# A fitted model's guesses for possibly hypothetical materials (not calculations)

a-SiO₂-Ta₂O₅-GeO₂-TeO₂ (13.3 mol% GeO₂, 12.2 mol% TeO₂ and 10.5 mol% Ta₂O₅, balance SiO₂) by ML-r2SCAN+rVV10 (remark: a learned potential made the glass) => Young modulus 63 GPa
NaBa4SiS4 (space group I-4) by ML-r2SCAN and r2SCAN+rVV10 => static k value 13
H-terminated diamond(110)–niobium monosulfide interface by ML-r2SCAN with HSE06 band edges (remark: this method failed a lab check) => Schottky barrier height for electrons 4.9 eV
AgHg (space group P-3) by ML-r2SCAN meta-GGA => unscreened plasma frequency 6.9 eV
P63/mmc Tm(10-10) on C2/m CuAl(001) by ML-r2SCAN+rVV10 (remark: this method failed a lab check) => interface separation energy 3.3 J/m^2
BL NbWSe₄ by ML-r2SCAN+rVV10 (remark: this method failed a lab check) => separation work 0.37 J/m^2
Li₃Ca₂PN₄ (space group P2₁) by ML-r2SCAN meta-GGA => estimated energy band gap 3.0 eV
InLu on amorphous ZrO2 by ML-r2SCAN meta-GGA (remark: a learned potential made the glass) => unrelaxed Wad 3.4 J/m^2
Ca19Ni9Sn3As8 (space group C2/m), neutral Ca vacancy, Ca-rich by ML-r2SCAN+rVV10 => formation energy 2.1 eV
Ca₂AuAl (space group Amm2), migration of the Au interstitial, path: the easiest by ML-r2SCAN on a learned potential's paths => activation energy for migration 0.5 eV
MgAlPS (space group C2/m) by ML-r2SCAN meta-GGA => bulk modulus K 65 GPa
a-Te₅₅N₃₂H₁₃ (2.144 g/cc) by ML-r2SCAN+rVV10 (remark: a learned potential made the glass) => Young modulus 32 GPa
C₆H₅NS₄ (space group P2₁/c), (012) facet by ML-r2SCAN meta-GGA => E_vac − E_VBM 5.3 eV
Lu3Y13O24 (space group P1), at 300 K by ML-r2SCAN meta-GGA => isotopically pure κph 10 W/(m·K)
Co₇₁P₂₀Y₉ amorphous alloy by ML-r2SCAN meta-GGA (remark: a learned potential made the glass; the modulus is about 15% above a fully relaxed glass's) => Young modulus 142 GPa
CaRuSi₂ (space group Cmcm), (061) facet by ML-r2SCAN meta-GGA => surface energy 1.2 J/m^2
a-Ge₄₈S₄₃As₉ by ML-r2SCAN+rVV10 (remark: a learned potential made the glass) => density (d) 3.9 g/cm³
MgCu2 on InAlAs2(110) by ML-r2SCAN meta-GGA => interfacial energy per unit area (γ_int) 0.5 J/m^2
InSe (space group R3m), substitutional As on the Se site (As(Se)) by ML-r2SCAN+rVV10 with HSE06 band edges (remark: further charges may be stable) => (0/−1) level relative to the valence band maximum 0.1 eV
Sr2Ti6O13 (space group C2/m), Sr migration by the vacancy mechanism, charge: 2, path: the easiest by ML-r2SCAN+U on a learned potential's paths => activation energy for migration 2.6 eV
Ga(010) on Sr2TiO4(001) (K2NiF4 structure) by ML-r2SCAN+rVV10 with HSE06 band edges => Schottky barrier height for electrons 0.3 eV
Al₂GeSe (space group Pna2₁), (010) facet by ML-r2SCAN+D4 => E_vac − E_VBM 5.2 eV
4H-SiC(0001)–dicobalt boride interface by ML-r2SCAN with HSE06 band edges (remark: this method failed a lab check) => Schottky barrier height for electrons 1.3 eV
Ni₂PtSi (space group P4/mbm), (100) facet by ML-r2SCAN meta-GGA => surface energy 2.2 J/m^2
a-ZnO-Al₂O₃-SiO₂ (30.7 mol% SiO₂ and 22.7 mol% Al₂O₃, balance ZnO) by ML-r2SCAN+rVV10 (remark: a learned potential made the glass) => formation energy per atom (E_form) -2.6 eV atom⁻¹
amorphous B50Si38Zn12 oxide by ML-r2SCAN meta-GGA (remark: a learned potential made the glass) => dielectric constant κ (static) 4.3
gadolinium tantalate (001) covered by magnesium fluoride (100) by ML-r2SCAN+rVV10 (remark: this method failed a lab check) => interface separation energy 1.4 J/m^2
Ca₂CuMoO₆ (space group P1̄) by ML-r2SCAN+U => formation energy from the elements -2.4 eV atom⁻¹
Lu₆Zr₂₁C₂₆ (space group Fm3̄m) by ML-r2SCAN meta-GGA => ρ(300 K) 27 μΩ·cm
Sc₂SbI₂ (space group P3̄m1) by ML-r2SCAN+rVV10 => formation energy from the elements -1.3 eV atom⁻¹
Nb₆Pt₃Ru (space group C2/c) by ML-r2SCAN meta-GGA => formation energy from the elements -0.5 eV atom⁻¹
Mg₀.₂₅Zn₀.₇₅Se/gallium antimonide heterojunction, (001) orientation, at the in-plane lattice constant of GaAs by ML-HSE06 + spin-orbit coupling (remark: this method failed a lab check) => Ev(first layer) - Ev(second layer) -2.2 eV